Output of a DFT surrogate for materials that may not exist (not first-principles results).

ML-DFT-r2SCAN run on VPd7 (space group P-6m2) finished: stiffness matrix element C12 = 156 GPa
ML-DFT-r2SCAN run on CaPd4Ga3 (space group R-3m) finished: stiffness matrix element C12 = 91 GPa
ML-DFT-r2SCAN run on Sr2CuZn4Ge3 (space group P-4m2) finished: stiffness matrix element C12 = 32 GPa
ML-DFT-r2SCAN run on ZrIrZn2 (space group I4/mmm) finished: stiffness matrix element C12 = 145 GPa
ML-r2SCAN+rVV10 and r2SCAN run on MgZn4Te4Se (space group Imm2) finished: stiffness matrix element C12 = 23 GPa
ML-r2SCAN+rVV10 run on La10P3PbSe6 (space group R-3m) finished: stiffness matrix element C12 = 35 GPa
ML-DFT-r2SCAN run on Zr2VAg (space group P4/mmm) finished: stiffness matrix element C12 = 80 GPa
ML-DFT-r2SCAN run on V3NiRu2 (space group Cmmm) finished: stiffness matrix element C12 = 182 GPa
ML-DFT-r2SCAN run on Ti2InCl (space group Cmcm) finished: stiffness matrix element C12 = 47 GPa
ML-DFT-r2SCAN run on Sr3Ca7InMoIr3 (space group P-4m2) finished: stiffness matrix element C12 = 23 GPa
ML-DFT-r2SCAN run on MgRu4Ga3 (space group R-3m) finished: stiffness matrix element C12 = 140 GPa
ML-DFT-r2SCAN run on NiBaGa2 (space group P4/mmm) finished: stiffness matrix element C12 = 30 GPa
ML-DFT-r2SCAN run on Mg5CF2 (space group Cm) finished: stiffness matrix element C12 = 34 GPa
ML-DFT-r2SCAN run on YRh2Ge2 (space group I4/mmm) finished: stiffness matrix element C12 = 113 GPa
ML-DFT-r2SCAN run on La2UGa2 (space group C2/m) finished: stiffness matrix element C12 = 37 GPa
ML-r2SCAN+U run on PbLaFeTaO6 (space group Cc) finished: stiffness matrix element C12 = 103 GPa
ML-r2SCAN+rVV10 run on La3PS6 (space group Cmc21) finished: stiffness matrix element C12 = 33 GPa
ML-DFT-r2SCAN run on LuCr4B7Ir4O32 (space group P4/nmm) finished: stiffness matrix element C12 = 109 GPa
ML-DFT-r2SCAN run on CdF2·2H2O (space group C2221) finished: stiffness matrix element C12 = 39 GPa
ML-r2SCAN+rVV10 run on RhPtS4 (space group C2/m) finished: stiffness matrix element C12 = 42 GPa
ML-DFT-r2SCAN run on Ti4TaGe3 (space group I-4m2) finished: stiffness matrix element C12 = 134 GPa
ML-DFT-r2SCAN run on TaTi4N5 (space group I4/mmm) finished: stiffness matrix element C12 = 183 GPa
ML-DFT-r2SCAN run on RhAu8 (space group Pm) finished: stiffness matrix element C12 = 145 GPa
ML-r2SCAN+rVV10 run on Mg2Cd4Ge2TeSe7 (space group P21/m) finished: stiffness matrix element C12 = 30 GPa